Output of a DFT surrogate for possibly hypothetical materials (not calculations)

RhO2 on InP(001) | ML-r²SCAN | interfacial energy -3.24 J/m²
NiGa/InAs(001) Schottky contact | ML-r²SCAN | interfacial energy 0.94 J/m²
VAu$_{2}$/BAs(110) Schottky contact | ML-r²SCAN | interfacial energy 1.22 J/m²
VPd2 on GaN(10-10) | ML-r²SCAN | interfacial energy 1.41 J/m²
FeNi$_{3}$/c-BN(001) Schottky contact | ML-r²SCAN | interfacial energy 4.50 J/m²
IrSn2 on ZnO(10-10) | ML-r²SCAN | interfacial energy 1.15 J/m²
ScRh on BAs(001) | ML-r²SCAN | interfacial energy 0.59 J/m²
Be$_{2}$Fe/GaP(001) Schottky contact | ML-r²SCAN | interfacial energy 1.76 J/m²
TiSi$_{2}$/GaN(10-10) Schottky contact | ML-r²SCAN | interfacial energy 1.19 J/m²
PtCoO2 on AlGaN2(0001) | ML-r²SCAN | interfacial energy -2.18 J/m²
Ca$_{5}$Au$_{3}$/BP(110) Schottky contact | ML-r²SCAN | interfacial energy 0.61 J/m²
AuAl2 on Si(110), with segregated Y | ML-r²SCAN | interfacial energy 0.54 J/m²
NbAl3 on diamond(110) | ML-r²SCAN | interfacial energy 3.87 J/m²
Mo$_{3}$Os/Si(110) Schottky contact | ML-r²SCAN | interfacial energy 0.64 J/m²
Hf5Ga3 on InGaP2(001) | ML-r²SCAN | interfacial energy -0.42 J/m²
NbRh/GaN(000-1) Schottky contact | ML-r²SCAN | interfacial energy 0.65 J/m²
CaSi on GaP(110) | ML-r²SCAN | interfacial energy -0.32 J/m²
ZrGe/ZnSe(110) Schottky contact | ML-r²SCAN | interfacial energy 0.09 J/m²
ScRh3 on CdZnTe2(110) | ML-r²SCAN | interfacial energy 0.27 J/m²
LaGe/InAs(110) Schottky contact | ML-r²SCAN | interfacial energy -0.60 J/m²
Zr$_{2}$Co/AlAs(001) Schottky contact | ML-r²SCAN | interfacial energy -0.05 J/m²
NiZn on InP(001) | ML-r²SCAN | interfacial energy 0.65 J/m²
OsO$_{2}$/GaN(10-10) Schottky contact | ML-r²SCAN | interfacial energy 0.21 J/m²
Au$_{2}$Ga/AlGaN$_{2}$(0001) Schottky contact | ML-r²SCAN | interfacial energy 0.91 J/m²